These calculated values have been blurred a little, so none is exact

## InGaZnO₄ (space group P2/m), pair made of a tungsten-for-indium substitution and the zinc vacancy, ordered alloy
approximate HSE06 results
ε(2+/+) − Ev: 0.17 eV

## β-Si₃N₄, pair made of a hafnium-for-silicon substitution and a phosphorus-for-silicon substitution
approximate HSE06 results
remark: some electrons of Hf_Si(-2) may be the host's own
pair binding energy (positive means attraction) for Hf(Si)′′ + P(Si)′ → (Hf(Si)–P(Si))′′′: 1.56 eV